Estimates, from a fitted model

ML-estimated average atomic volume [Å³]:
MgSnF6 (R-3) | 13.46
Ba4SiSb4 | 38.3
PtHgSI | 26.2
HoPSe | 20.9
CsZnAuS2 | 26.5
Na3Li3Sc2H12 | 10.16
CdVNa5C2O4 | 14.52
K2Ce2TiSiGe2O12 | 14.16
Ir5P2 | 13.92
Sr2CdO2 | 19.30
MoH10C4Se2I3O | 16.12
GeP2Li17C6Cl3O2 | 13.42
Ca2Sn3PbO9 | 12.88
BTe5H5BrClF4 | 19.19
Co3N2O3F8 | 12.59
OCl4 | 25.3
Mn2Mo3O | 13.10
B6Cs3FO10 | 14.59
H2RhICl | 19.14
PdBr2O6 | 15.00
LuNiF | 14.93
Ga12Ni4GeHO24 | 10.15
GdSiRh3 (Pm-3m) | 15.82
Ca5Bi3 | 32.2